# Machine-learning estimates for materials that may not exist (not first-principles results)

LiCaNbO4 [Cmcm] / ML-r2SCAN / static k value 10
a-Ti-Ge-Mg-O (cation ratio Ti:Ge:Mg = 68:18:14) / ML-r2SCAN (remark: a learned potential made the glass) / dielectric constant κ (static) 21
Pt3Sn(111)–La2SiO5(−101) interface / ML-r2SCAN+rVV10 with HSE06 band edges / φ_Bn 3.5 eV
a-Zr-La-Si-O (cation ratio Zr:La:Si = 57:31:12) / ML-r2SCAN+rVV10 (remark: a learned potential made the glass) / density ρ 5.4 g/cm3